formula & space group & theory & formation enthalpy [eV atom⁻¹] \\
\hline
ordered Cs0.5Rb0.5C & Pnma & ML-r2SCAN & 0.1 \\
BaGeO2S & Cmcm & ML-r2SCAN & -2.1 \\
AgLiHgSiSe4 & I-4 & ML-HSE06+D3 & -0.6 \\
Nb2Ru5ZnB2 & P4/mbm & ML-r2SCAN & -0.4 \\
GaSi3P5 & P6_3/mmc & ML-r2SCAN & 0.0 \\
Nb6W5O2 & I4/mmm & ML-r2SCAN & -0.6 \\
LaCu2InV & P4/nmm & ML-r2SCAN & -0.2 \\
Pt2(O2)F6 & Ibam & ML-r2SCAN+rVV10 & -1.1 \\
C16H32N8O4PtS4 & P-1 & ML-r2SCAN+rVV10 & -0.2 \\
ordered Al1.5Ga1.5Po2Te & Cmce & ML-r2SCAN & -0.3 \\
V2LiO4 & Pnma & ML-r2SCAN+U & -2.5 \\
Cs2WO5 & C2/c & ML-r2SCAN+U & -2.0 \\
CrPd6Te2 & I4mm & ML-r2SCAN & -0.2 \\
Hf3In4Pd4Pt4S & Cmcm & ML-r2SCAN & -0.9 \\
Zr6TiNb2Ga3 & I4mm & ML-PBEsol & -0.3 \\
BeScTi6N8 & P2/m & ML-r2SCAN & -1.8 \\